Estimated by a model fitted to DFT

[ML-r2SCAN+rVV10] Ta3N5(110) (Cmcm)/Cu2ZnSnS4(100) (I-4): separation work = 0.86 J m⁻²